At the ML-r²SCAN+rVV10 level, Bi₂Sr₂S₅ in P3̄m1 shows an elastic constant C12 of 31 GPa.
According to ML-r2SCAN, LiV2S4 in C2/m has an elastic constant C12 of 33 GPa.
According to ML-r2SCAN, Sc3Se4 in C2/m has an elastic constant C12 of 30 GPa.
At the ML-r2SCAN level, Ru₂RhFe in I4̄m2 shows an elastic constant C12 of 197 GPa.
According to ML-r2SCAN, BaSm₂O₄ in Fd3̄m has an elastic constant C12 of 97 GPa.
At the ML-r2SCAN level, Pd₁₂Mn₃Ge in P4/mmm shows an elastic constant C12 of 148 GPa.
According to ML-r2SCAN, Al₂AuY₂ in P4/mbm has an elastic constant C12 of 53 GPa.
According to ML-r2SCAN, Zn₃Rh₄Ga in I4/mmm has an elastic constant C12 of 107 GPa.
According to ML-r2SCAN, Zn₆Au₂Pt in R3̄ has an elastic constant C12 of 115 GPa.
According to ML-r2SCAN, Rh3Y2Mg4 in P-3m1 has an elastic constant C12 of 69 GPa.
At the ML-r2SCAN level, NiZrVAs in P2₁/m shows an elastic constant C12 of 111 GPa.
At the ML-r2SCAN level, NaCl in P6₃mc shows an elastic constant C12 of 19 GPa.
At the ML-r2SCAN level, Ba3Cu2Te7 in I4/mmm shows an elastic constant C12 of 37 GPa.
According to ML-r2SCAN, Ni2InGe in P-43m has an elastic constant C12 of 118 GPa.
At the ML-r²SCAN+rVV10 level, YInO3 in Pbcm shows an elastic constant C12 of 117 GPa.
According to ML-r2SCAN, MnNiGe in Pnma has an elastic constant C12 of 97 GPa.
According to ML-r2SCAN, Sr₃AgSb₃Pt₃Au₅ in Fmmm has an elastic constant C12 of 60 GPa.
According to ML-r2SCAN, NbZrSb2Al in Imm2 has an elastic constant C12 of 70 GPa.
According to ML-r2SCAN, Mg2InNbN4 in Pmn21 has an elastic constant C12 of 106 GPa.
According to ML-r2SCAN, Pd₃Sn₂MgLa₁₂ in P4/mcc has an elastic constant C12 of 32 GPa.
According to ML-r2SCAN, Co₂ZnO₆ in P1̄ has an elastic constant C12 of 94 GPa.
According to ML-r2SCAN, Ni₂CuTa₂Sc in P4/mbm has an elastic constant C12 of 140 GPa.
At the ML-r2SCAN level, Sr₃SO₁₀Te₂ in P2₁ shows an elastic constant C12 of 27 GPa.
According to ML-r2SCAN, Co₄ThB₄ in P4₂/nmc has an elastic constant C12 of 165 GPa.
According to ML-r2SCAN, AlZn₅Ag₆ in Cmmm has an elastic constant C12 of 55 GPa.
According to ML-r2SCAN, TcIrAl4 in I4/mcm has an elastic constant C12 of 119 GPa.
According to ML-r2SCAN, PdAg₂Mg₁₃Tb₂ in P6̄m2 has an elastic constant C12 of 36 GPa.
According to ML-r2SCAN, W₇Rh₉Ag₂₈NiTi in P6̄2m has an elastic constant C12 of 113 GPa.
According to ML-r2SCAN, Y2Al4V8W4C3 in Imm2 has an elastic constant C12 of 111 GPa.
At the ML-r2SCAN level, Rh₄Ga₂Ta₃F₂ in Ama2 shows an elastic constant C12 of 120 GPa.
At the ML-r2SCAN level, Zr5SnSi2 in I4/mcm shows an elastic constant C12 of 68 GPa.
At the ML-r2SCAN level, Ag₂ZnV₆Al₅Ta₆ in Immm shows an elastic constant C12 of 117 GPa.